# Machine-learning estimates for known or invented materials

ML-r²SCAN with HSE06 band edges predicts that a sulfur antisite on the antimony site in CoGa2SbS2 (I-4m2, #119) (remark: further charges may be stable) has a donor ionization energy (+1/0) of 0.0 eV.
ML-HSE06 predicts that a hafnium antisite on the calcium site in Ca6HfO8 (Fm-3m, #225) (remark: further charges may be stable) has a donor ionization energy (+1/0) of 0.4 eV.
ML-HSE06 gives a fluorine antisite on the oxygen site in Cs3(CO3)F (R-3c, #167) (remark: further charges may be stable) a donor ionization energy (+1/0) of 2.7 eV.
ML-HSE06 gives silicon replacing nitrogen in InGa7N8 (Cm, #8) (remark: further charges may be stable) a donor ionization energy (+1/0) of 1.3 eV.
ML-HSE06 gives nitrogen replacing oxygen in 6H-Ba4Ta2O9 (P6_3/m, #176) (remark: further charges may be stable) a donor ionization energy (+1/0) of 3.9 eV.
ML-HSE06 predicts that Fe on Zn's site in ZnS (P63mc) (remark: further charges may be stable) has a donor ionization energy (+1/0) of 2.5 eV.
ML-DD-RSH-CAM predicts that a bromine vacancy in Er6CoBr10 (P-1, #2) (remark: further charges may be stable; 4f levels left out) has a donor ionization energy (+1/0) of 0.5 eV.
ML-r²SCAN with HSE06 band edges predicts that an antimony antisite on the gallium site in Ga2AsSb (R3m, #160) (remark: further charges may be stable) has a donor ionization energy (+1/0) of 0.1 eV.
ML-HSE06 predicts that aluminum replacing magnesium in MgZnSe2 (P-4m2, #115) (remark: further charges may be stable) has a donor ionization energy (+1/0) of 0.0 eV.
ML-HSE06 gives samarium replacing potassium in K3VO3Se (P2_1/m, #11) (remark: further charges may be stable; 4f levels left out) a donor ionization energy (+1/0) of 0.9 eV.
ML-HSE06 gives fluorine replacing tellurium in Cu2HfTe2Se (C2/m, #12) (remark: further charges may be stable) a donor ionization energy (+1/0) of 0.1 eV.
ML-HSE06 predicts that N on P's site in GaSiP3 (Pnma) (remark: further charges may be stable) has a donor ionization energy (+1/0) of 0.6 eV.
ML-HSE06 predicts that indium replacing cadmium in CdAlSbTe (R3m, #160) (remark: further charges may be stable) has a donor ionization energy (+1/0) of 0.1 eV.
ML-r²SCAN with HSE06 band edges predicts that thallium replacing neptunium in Na2LaNpO6 (P-3m1, #164) (remark: further charges may be stable) has a donor ionization energy (+1/0) of 2.2 eV.
ML-r²SCAN with HSE06 band edges gives interstitial cobalt in Ca5Co2N6 (C2/c, #15) (remark: further charges may be stable) a donor ionization energy (+1/0) of 0.4 eV.
ML-r²SCAN+rVV10 with HSE06 band edges gives fluorine replacing sulfur in Cs3NaSc2As6S12 (I-4m2, #119) (remark: further charges may be stable) a donor ionization energy (+1/0) of 1.2 eV.